Q: What does ML-r2SCAN+D3 give for non-crystalline As23Ge18Sb15Te34Se10 (remark: a learned potential made the glass)?
A: The ΔEf is 0.04 eV per atom.

Q: What does ML-HSE06 hybrid DFT give for Cd vacancy in CaCdSn2S4 (space group P2/m) (remark: further charges may be stable)?
A: The trap level Et − Ev (0/-1) is 0.00 eV.

Q: What does ML-r2SCAN meta-GGA give for Sc7C6 (space group I4132)?
A: The incompressibility is 127 GPa.

Task: estimate the ML-r2SCAN+rVV10 result for a neutral Se vacancy in CuHg2InSe4 (space group Cm) (Se-rich).
Answer: energy of formation 1.26 eV

Task: estimate the ML-r2SCAN meta-GGA result for Nb/Ge site exchange in orthorhombic NbGe6 (space group I222) (charge: 0).
Answer: close anti-site pair energy 3.14 eV

Task: estimate the ML-r2SCAN+U result for monoclinic Mn3Al(PO4)4 (space group Pm).
Answer: hole effective mass 2.82 m₀

Task: estimate the ML-r2SCAN+rVV10 with HSE06 band edges result for the Y2C(0001)/Al4C3(0001) interface, coincidence cell 2 (remark: this method failed a lab check).
Answer: φBn 0.52 eV

Q: What does ML-r2SCAN meta-GGA give for Al and La on each other's sites in La3Al5 (space group Cmcm) (charge: 0)?
A: The close anti-site pair energy is 2.18 eV.

Task: estimate the ML-r2SCAN+rVV10 result for orthorhombic CaBi2SnO6 (space group Amm2).
Answer: modulus of rigidity 40.6 GPa

Q: What does ML-r2SCAN meta-GGA give for BaPbV2O7 (space group P21)?
A: The incompressibility is 46.1 GPa.

Q: What does ML-r2SCAN meta-GGA give for rhombohedral BaCdCr2O8 (space group R-3) (at 300 K)?
A: The κ_lat without phonon-isotope scattering is 1.34 W/mK.

Q: What does ML-r2SCAN+rVV10 give for the CuZn(110)/orthorhombic perovskite-type YAlO3(010) interface (remark: this method failed a lab check)?
A: The W_sep is 1.86 J/m².

Task: estimate the ML-r2SCAN+rVV10 result for the Pd(001)/orthorhombic perovskite-type LaInO3(001) interface (remark: this method failed a lab check).
Answer: W_sep 1.73 J/m²

Q: What does ML-r2SCAN meta-GGA give for the (10-13) surface of hexagonal YZrRe3Ag (space group P6_3mc)?
A: The surface energy per unit area is 2.24 J/m².

Q: What does ML-r2SCAN meta-GGA give for rhombohedral La8Tc3B3Au2 (space group R-3)?
A: The modulus of rigidity is 17.6 GPa.

Task: estimate the ML-r2SCAN meta-GGA result for BaTi2Sn3Bi2O11 (space group P-3).
Answer: average linear thermal expansivity at T = 300 K 9.8 ppm/K

Q: What does ML-r2SCAN+rVV10 give for the PbF2(111)/TiSi2(111) [Fddd] interface (remark: this method failed a lab check)?
A: The W_sep is 0.77 J/m².

Task: estimate the ML-HSE06 hybrid DFT result for the (10-13) surface of trigonal Cs3HgCd2F9 (space group P-3m1) (from the bulk band edges).
Answer: ionization potential 7.71 eV

Task: estimate the ML-r2SCAN+rVV10 result for C2Br6 (space group Pnma).
Answer: average electron effective mass 2.44 m₀

Task: estimate the ML-r2SCAN meta-GGA result for CaMg2/GaN(10-10).
Answer: specific interface energy γi 0.14 J/m²

Q: What does ML-r2SCAN meta-GGA give for a neutral missing Ag atom (v_Ag) in orthorhombic Cs2AgNbTe4 (space group Fddd) (Ag-rich)?
A: The energy of formation is 1.30 eV.

Q: What does an ML model of the study of a defect (r2SCAN+rVV10, against HSE06's band edges) give for an As interstitial (As_i) in triclinic In5SnSb3Te (space group P1) (remark: further charges may be stable)?
A: The defect formation enthalpy at mid-gap EF under the growth conditions most favourable to the defect is 2.32 eV.

Task: estimate the ML-r2SCAN meta-GGA result for the (10-10) surface of hexagonal Sc3MnIn3Ge2 (space group P-62m).
Answer: work function φ 3.79 eV

Q: What does ML-r2SCAN+rVV10 give for Ba4TaO (space group P2/m)?
A: The Drude plasma energy ħΩ_p is 1.76 eV.

Task: estimate the ML-r2SCAN meta-GGA result for a-Co74Hf26 (remark: a learned potential made the glass).
Answer: energy of formation -0.09 eV per atom

Q: What does ML-r2SCAN meta-GGA give for a-SiO2/(P,Mo)Ox/a-HfO2 (P:Mo = 50:50 in the interlayer) (remark: a learned potential made the glass; this method failed a lab check; the HfO2 is largely crystalline)?
A: The Vth shift is -0.364 V.

Task: estimate the ML-r2SCAN+rVV10 with HSE06 band edges result for the Ta2C(0001)/GaF3(10-14) interface (remark: this method failed a lab check).
Answer: φBn 1.50 eV

Task: estimate the ML-HSE06 hybrid DFT result for hexagonal Mo2Si3N3SeS3 (space group P-6).
Answer: predicted E_gap 1.56 eV

Task: estimate the ML-r2SCAN meta-GGA result for triclinic C12H16N2OS (space group P-1).
Answer: ε∞ 2.88

Task: estimate the ML-HSE06 hybrid DFT result for cubic Cs8OS3 (space group Pm-3m).
Answer: predicted E_gap 2.53 eV

Q: What does ML-r2SCAN meta-GGA give for the (201) surface of Mg2CrPd5 (space group Pbam)?
A: The work function φ is 4.39 eV.

Task: estimate the ML-r2SCAN+rVV10 result for monoclinic Y4Bi2AsS (space group P2/m).
Answer: formation energy from the elements -1.56 eV per atom